Estimates only: a machine-learned model predicted what each named method would give, and no value below is a calculation or measurement. Some random noise has been added.

Checked the surrogate HSE06 hybrid DFT sequential binding energy (energy with which the preformed neutral cluster holds one further neutral interstitial) for an extra F atom between lattice sites bound to a cluster of four Bi substituted next to a vacancy in diamond-cubic germanium (Fd-3m) and got 1.1 eV.
The short answer is that the surrogate HSE06 hybrid DFT Eb (neutral defects, energy released on pairing) for a missing Hf atom complexed with P incorporated on the Hf sublattice in ordered Hf0.5Zr0.5O2 (Pc, no. 7, ordered mixed crystal) is 4.8 eV.
For the binding energy (positive if they attract) (between neutral defects) of a Pd substitutional complexed with interstitial vanadium in diamond cubic Si, surrogate HSE06 hybrid DFT yields 2.4 eV.
Question: For interstitial Cl next to interstitial Pt in diamond cubic Si (Fd-3m), what is the pair binding energy (neutral pair from neutral constituents, positive means attraction) in surrogate HSE06 hybrid DFT? Answer: 0.44 eV.
For one vanadium atom in an interstitial position at the Na (bcc)/SiGe(110) interface (remark: an idealized interface), the surrogate r2SCAN meta-GGA best-site segregation energy is about -1.4 eV.
If surrogate r2SCAN+rVV10 is used for Li(110) on B-ended TiB2(0001) (aluminium diboride structure) with B impurities at 8.8e14 cm⁻² where the two meet (remark: this method has passed no lab check, and failed one on pairs that react), the resulting interfacial work of separation (both surfaces relaxed, impurity retained by the one that binds it more strongly) is 3.49 J/m2.
Density functional theory with surrogate HSE06 hybrid DFT puts the binding energy (neutral pair from neutral constituents, energy cost of separating the pair) for a vacancy of N next to interstitial Nb in h-BN (P63/mmc) at about 3.72 eV.
Method: surrogate r2SCAN meta-GGA; property: segregation energy (best interface site versus semiconductor bulk, negative values favour pile-up); structure: a substitutional Sb atom at the buried interface of ScGe (CrB type)-covered Si(001) (remark: an idealized interface); value: -0.8 eV.
For a complex of Bi replacing N and Sr replacing B in h-boron nitride, the pairing energy (isolated defects minus complex) for neutral defects expected from surrogate HSE06 hybrid DFT is 3.9 eV.
Question: For a complex of one vacancy and two B and one Be on adjoining lattice sites in Si-I (remark: all defects neutral), what is the total vacancy-dopant binding energy in surrogate HSE06 hybrid DFT? Answer: 2.6 eV.
Modelling the interface between Rh(111) and LaScO3(001) (orthorhombic perovskite structure) containing an amount of Al equivalent to 1/2 ML (remark: not checked against measurements) with surrogate r2SCAN meta-GGA, one finds that the work of adhesion (energy per area to part the interface into relaxed surfaces, leaving the impurity where the energy is lower) is about 1.3 J/m2.
For a system consisting of Sn on the Ge sublattice at the interface between VSn2 (relaxed from COD 1528218) and Ge(111) (remark: an idealized interface), the surrogate r2SCAN meta-GGA segregation energy (dopant energy at the best interface site minus that inside the semiconductor) is -0.4 eV.
For reference, the surrogate r2SCAN meta-GGA segregation energy (dopant energy at the best interface site minus that inside the semiconductor) for the ScSb/Si(001) heterointerface hosting one Ru atom in an interstitial position (remark: an idealized interface) is -2.4 eV.
The binding energy (positive if they attract) (between neutral defects) obtained with surrogate HSE06 hybrid DFT for interstitial Fe next to interstitial Ru in zinc-blende GaAs (F-43m) is 1.07 eV.
Going by surrogate HSE06 hybrid DFT, the pairing energy (> 0 is attractive) for neutral pair from neutral constituents for a close oxygen Frenkel pair (O_{i}–V_{O}) in sinoite (Si2N2O) should be about 7.5 eV.
What does surrogate HSE06 hybrid DFT give for the pairing energy (positive if bound) for neutral defects of P on the Si site next to Ni in an interstitial position (P$_\text{Si}$–Ni$_\text{i}$) in zincblende Si$_{0.5}$Ge$_{0.5}$ (F$\bar{4}$3m, ordered mixed crystal)? 0.74 eV.
